Estimated by a model fitted to DFT

Te on O's site next to interstitial vanadium (V, which isn't a vacancy) in monoclinic HfO2 (space group P21/c) was studied in estimated HSE06, where its Eb (> 0 is attractive) for (Te(O)–vanadium(i))[2-] formed from Te(O)[0] + vanadium(i)[2-] equals 0.86 eV.